tetragonal HfTiMoAl (P4mm, tetragonal) was studied in ML-r2SCAN, where its absorption of a small sphere in water (700 to 1350 nm) equals 4.3 μm²/μm³. hexagonal As₆NiSi₂ (P-62m, hexagonal) was studied in ML-r2SCAN, where its absorption of a small sphere in water (700 to 1350 nm) equals 3.7 μm²/μm³. Within ML-r2SCAN, monoclinic Sc₆As₃Se₂S (C2/m, monoclinic) is found to have an absorption of a small sphere in water (700 to 1350 nm) of 19 μm²/μm³. Within ML-r2SCAN, cubic Tb₄Ir₇Ge₆ (Im-3m, cubic) is found to have an absorption of a small sphere in water (700 to 1350 nm) of 2.7 μm²/μm³. Within ML-r2SCAN, monoclinic Cu₈MoPd₇Rh₂ (P2/c, monoclinic) is found to have an absorption of a small sphere in water (700 to 1350 nm) of 3.0 μm²/μm³. Within ML-r2SCAN, tetragonal Mg₄Bi (I4/m, tetragonal) is found to have an absorption of a small sphere in water (700 to 1350 nm) of 2.7 μm²/μm³. Within ML-r2SCAN, In3Ga6Al (Immm) is found to have an absorption of a small sphere in water (700 to 1350 nm) of 1.2 μm²/μm³. Within ML-r2SCAN, tetragonal ScAuAs₂ (P4₂/mnm, tetragonal) is found to have an absorption of a small sphere in water (700 to 1350 nm) of 4.2 μm²/μm³.